The numbers that follow are not calculations or measurements: all are machine-learned estimates of what the specified method would give. Some random noise has been added.

With the estimated r2SCAN meta-GGA functional, the relaxed work of adhesion for Cu(111) in contact with Mo2N(001) (anti-anatase structure) across an interface containing 12.0 atoms of H per square nanometre (remark: not checked against measurements) works out to 1.8 J/m².
The estimated HSE06 hybrid DFT value of the binding energy of the complex (neutral defects, positive means attraction) for a defect pair of an interstitial lithium atom and vanadium substituting for germanium in zinc-blende Si₀.₅Ge₀.₅ (ordered alloy) is 0.82 eV.
Applied to a vacancy of Al next to Mn on Al's site in wurtzite AlN (P63mc), estimated HSE06 hybrid DFT gives the Eb (positive if bound) for neutral defects as 2.0 eV.
For the capture energy (drop in energy on adding one neutral interstitial to the neutral cluster) of a vacancy whose nearest neighbours include one Se in Si-I after capturing an extra Fe atom between lattice sites, estimated HSE06 hybrid DFT yields 3.23 eV.
Evaluating the Eb (neutral defects, positive if bound) for the As_Sc–V_Sc center in C-type scandium(III) oxide with estimated HSE06 hybrid DFT gives 5.6 eV.
